Learned estimates of DFT results (not calculations).

formula; method; remark; work of separation [J m-2]
Mo(110)–MnP-type NiGe(111) interface; ML-r2SCAN+rVV10; this method failed a lab check; 3.8